Formula	Method	Remark	Unrelaxed W_sep [J/m^2]
crystalline Mo3Au/a-ZrO2, with 4.5 O/nm² at the interface	ML-r²SCAN	a learned potential made the glass	2.8
Ru3Mo on amorphous ZrO2 with 2 O/nm² between them	ML-r²SCAN	a learned potential made the glass	2.6
IrNi/a-HfO2, with 2 O/nm² at the interface	ML-r²SCAN	a learned potential made the glass	2.2
Sn3Zn/a-Al2O3	ML-r²SCAN	a learned potential made the glass	0.5
Au3Ag/a-ZrO2, with 4.5 O/nm² at the interface	ML-r²SCAN	a learned potential made the glass	2.8
crystalline Hf3NbN4/a-Al2O3, with 7 O/nm² at the interface	ML-r²SCAN	a learned potential made the glass	4.4
IrAu on amorphous Al2O3	ML-r²SCAN	a learned potential made the glass	0.6
crystalline Zr3NbN4/a-ZrO2, with 4.5 O/nm² at the interface	ML-r²SCAN	a learned potential made the glass	5.3